Machine-learning estimates for possibly hypothetical materials (not calculations):

crystal & symmetry & functional & remark & result \\
\hline
Fm$\bar{3}$m palladium(100) contact to Im$\bar{3}$ iridium triarsenide (110) & - & ML-r2SCAN+rVV10 with HSE06 band edges & this method failed a lab check & n-type barrier height 1.05 eV \\
(021)-oriented Ni$_{5}$Sb$_{12}$Pd$_{5}$ surface & C2/m & ML-r²SCAN & - & electron work function 4.67 eV \\
ScSr$_{2}$O$_{3}$I & P4/nmm & ML-HSE & - & predicted E$_{g}$ 5.00 eV \\
Ga$_{6}$Ti$_{3}$Mg$_{3}$La$_{2}$N$_{14}$ & P$\bar{1}$ & ML-r²SCAN & without LO-TO splitting & highest phonon wavenumber at q = 0 (without LO–TO splitting) 812 cm⁻¹ \\